A fitted model's guesses for real and hypothetical materials.

compound, symmetry, case, functional, remark, result
NaFe3Ag6F16, C2/m, at 300 K, ML-r2SCAN+U, -, isotope-pure lattice thermal conductivity (LTC) 0.74 W/m·K
Cu(100)–BiOBr monolayer interface, -, -, ML-r2SCAN+rVV10, -, energy per unit area to separate the interface into unrelaxed slabs 0.50 J/m²
Y₄Te₃S₄, "C2/m, No. 12", -, ML-r2SCAN+rVV10, -, ΔEf -1.99 eV per atom
ordered K₀.₈Na₀.₂Cl, "R3̄m, No. 166", -, ML-HSE06, -, predicted band gap Eg 6.51 eV
bilayer FeBr₂, -, -, ML-r2SCAN+rVV10, this method failed a lab check, work of separation 0.214 J/m²
MnAu₆Zn, "C2/m, No. 12", -, ML-r2SCAN, -, plasma energy 6.07 eV
monolayer ZrNCl on VN(100), -, -, ML-r2SCAN+rVV10, -, energy per unit area to separate the interface into unrelaxed slabs 0.54 J/m²
Zr7Bi22Zn7, C2/m, -, ML-r2SCAN, -, predicted band gap Eg 0.00 eV